Machine-learning estimates, not calculations

Crystal & Space group & Case & Theory & Remark & Result \\
\hline
Y$_{3}$Al$_{5}$O$_{12}$ (YAG) & Ia-3d & interstitial vanadium diffusion, garnet, 3+ charge state & ML-estimated DFT (r2SCAN) & - & migration barrier 1.15 eV \\
monoclinic ZrO2 & P21/c & nearest-neighbor pair of Se substituting for O and substitutional S on the O sublattice & ML-estimated HSE06 & - & complex binding energy, S_O(-1) + Se_O(-1) → S_O–Se_O(-2) 0.48 eV \\
β-Si3N4 & - & As on Si's site next to Ge on Si's site & ML-HSE06 & - & binding energy when E_F lies at the valence band's top 0 eV \\
zinc-blende GaAs & - & Si on Ga's site next to interstitial Li & surrogate HSE06 & - & binding energy (positive if they attract) (Si_Ga(+1) + Li_i(+1) → Si_Ga–Li_i(+2)) -0.38 eV \\
rutile SnO2 & P42/mnm & As on Sn's site next to La on Sn's site & ML-predicted HSE06 & - & energy gain upon As_Sn(+1) + La_Sn(+1) → As_Sn–La_Sn(+2) 0.47 eV \\
rutile TiO2 & P42/mnm & S on the O sublattice immediately neighbouring the Ti_i defect & ML-predicted HSE06 & shallow levels aren't counted & position of the +6/+4 level above the VBM 1.34 eV \\
zinc-blende SiGe & F-43m & Be interstitial next to an extra, interstitial C atom, an ordered alloy & surrogate HSE06 & - & binding energy (positive if they attract) (Fermi level at the valence band's top) 1.01 eV \\
α-GaN & - & Ta on Ga's site next to interstitial H & ML-predicted HSE06 & shallow levels aren't counted & ε(+3/+1) above the valence band maximum 1.63 eV \\
HfZrO4 & Pc & Ga replacing a Hf atom paired with a Co atom at an interstitial site, an ordered alloy & ML-HSE06 & - & binding energy (positive if they attract) (Fermi level at mid-gap) 0.95 eV \\
wurtzite AlN & - & Ta at an Al site next to Ti in place of one Al atom & ML-HSE06 & shallow levels aren't counted & ε(+2/+1) measured down from the conduction band edge 2.39 eV \\
sphalerite ZnSe & - & 1NN complex of Al on the Zn sublattice with O occupying one Se site & ML-HSE06 & - & binding energy (positive if they attract) (Al_Zn(+1) + O_Se(0) → Al_Zn–O_Se(+1)) 0.24 eV \\
rutile GeO2 & - & nearest-neighbor pair of a Li_i interstitial and Sr replacing a Ge atom & ML-HSE06 & - & binding energy of the pair in charge state 0 0.83 eV \\